Estimates for ideal, clean interfaces

1. I4/mmm Ba3In2O6(001) on Pnma Sb2Se3(101): estimated r2SCAN+rVV10 W_sep 0.28 J/m²